Wherever a method is named below, the value is a machine-learned estimate of what it would give, not a calculation or measurement. Some random noise has been added.

According to ML-predicted DFT-r2SCAN, the film-substrate work of separation (including relaxation, with the impurity remaining on the surface where it is more stable) for Au(001) on TiN(001) (rock salt type) with 11.2 atoms of carbon per square nanometre where the two meet (remark: not checked against measurements) equals about 0.0 J m⁻².
The ML-predicted DFT-r2SCAN data give the best-site segregation energy (interface minus semiconductor interior) for the Y2Au (relaxed from COD 2018284)/SiGe(110) heterointerface hosting nitrogen on the Si sublattice (remark: an idealized interface) as about -4.8 eV.
Note that the ML-predicted DFT-r2SCAN segregation energy (dopant energy at the best interface site minus that inside the semiconductor) for an interface between HfNi2Si2 (relaxed from COD 1539240) and Si(111) containing interstitial carbon (remark: an idealized interface) is -2.2 eV.
Based on ML-predicted r2SCAN+rVV10, the relaxed adhesion energy (work per area to split the interface, minimized over which surface keeps the impurity) for the Ta(110)/MoN(10-10) (δ-MoN type) stack with oxygen at an areal density of 6.2 nm^-2 between the layers (remark: this method has passed no lab check, and failed one on pairs that react) is estimated at 2.2 J m⁻².
At the ML-predicted DFT-HSE06 level, the E_bind (energy cost of separating the pair) for neutral defects for Cl on N's site next to interstitial Na in wurtzite AlN (P63mc) is 0.8 eV.
When Al3Sc(111) deposited over titanium at 6.6 atoms per nm² on Al-terminated Ta2AlC(0001) (211 MAX type) (remark: not checked against measurements) is treated with ML-predicted DFT-r2SCAN, the relaxed separation work is 2.75 J m⁻².
